Learned estimates of DFT results for materials that may not exist (not simulated directly)

We ran ML-r2SCAN on NaYOsH<sub>6</sub> (space group F-43m, no. 216) and found that its hole mass is 13.1 m_0.
We ran ML-HSE06 on Al<sub>4</sub>SnAs<sub>2</sub>S (space group I-42m, no. 121) and found that its estimated VBM–CBM gap is 1.40 eV.